Estimates, from a fitted model

For each compound: ML-estimated forbidden gap [electron-volts]; ML-estimated linear thermal expansion coefficient [10⁻⁶/K]
LaAl3(TlO3)4 2.63, 8
Ba2Mg(FeO3)2 [C2/m] 2.29, 10
HgTe₉ 0.59, 21
Na6Sn2Se4.2S2.8 2.32, 24
Cs₁.₂K₀.₈Al₂P₂S₉ 3.43, 21
Cs2TeBr2.17I3.83 1.62, 41
CsRbMn₃ [C222₁] 1.47, 29
Sb₃ClO₄ 3.12, 16
KTeAg 1.45, 28
Ba₀.₄Eu₀.₆Au₂S₂ 1.79, 14
FeCuAg2As2O6 1.97, 12
SrGe₀.₉Si₀.₁O₃ 4.51, 10
Na₀.₇K₀.₃As₄O₆Cl 3.93, 24
Rb₂In₁₀H₆O₁₉ 3.41, 12
Bi₀.₄₆Sb₁.₅₄Se₂.₈₁S₀.₁₉ 1.00, 18
Sr₂TbNbSe₆ 1.02, 14
Ba1.9GdCd0.1InTe5 1.38, 14
Rb4SnBr6 3.52, 38
LaB₅PbO₁₀ 4.46, 12
Li₀.₉₂Na₀.₀₈Cl 8.87, 44
Tl₄In₈Hg₃B₂Se₂₀ 1.71, 12
Zn0.97Ga0.01As0.03Se0.99 2.48, 7.8
BaDy₂ZnS₅ 2.63, 14
Ba₂GeSe₂.₁Te₁.₉ 1.50, 16